Surrogate-model predictions for real and hypothetical materials (not simulated directly).

When tetragonal Ba3Al2Ag6Ir4 (P4/mmm, tetragonal) is calculated with ML-r2SCAN, the imaginary part of the interband dielectric function at 3 eV is 10. When orthorhombic BiCu3O2(SO3)2I (Pmmn, orthorhombic) (at T = 300 K) is calculated with ML-r²SCAN+rVV10, the phonon frequency at which cumulative κ_lat reaches 50% of the total is 43 cm-1. When monoclinic Hg3Al2Sb4 (C2/c, monoclinic) is calculated with ML-r²SCAN+rVV10 shifted to the HSE06 gap, the birefringence at 589 nm is 0.7. We ran ML-r²SCAN shifted to the HSE06 gap on rhombohedral Li2La3Si8N9O8 (R3m, rhombohedral) and found that its Abbe's number is 40. We ran ML-r²SCAN+rVV10 on rhombohedral Zr3PdSe8 (R-3m, rhombohedral) and found that its single-crystal elastic constant C11 is 98 GPa. We ran ML-r²SCAN+SOC on cubic Y3As8H21Cl8 (Pa-3, cubic) and found that its spin-splitting energy ΔE (VB) is 0.0 meV. We ran ML-r2SCAN on cubic ScMgIrPt (F-43m, cubic) and found that its average volume per atom is 16 Å^3/atom. We ran ML-r2SCAN on trigonal In2Ge3Pd12Au21 (P-3m1, trigonal) and found that its total magnetic moment per atom is 0.00 μ_B/atom. When MgSeTe (12.5% Te)/Hg0.1875Zn0.8125Se0.625Te0.375, (001) orientation, at the in-plane lattice constant of InP is calculated with ML-HSE06+SOC, the predicted band gap of MgSe0.875Te0.125 is 3.0 eV. We ran ML-r²SCAN+rVV10 shifted to the HSE06 gap on tetragonal FrTl2NbSe4 (I-42m, tetragonal) and found that its optical absorption coefficient for vertical transitions at a wavelength of 589 nm is 0 per μm. We ran ML-HSE06 on trigonal Sr6Al5Si5N5O16 (P-31m, trigonal) and found that its linear birefringence is 0.02. We ran ML-r2SCAN on orthorhombic Sc24Co10Cu2Pd8Se3 (Pmmn, orthorhombic) and found that its ΔEf with SOC is -0.7 eV/atom.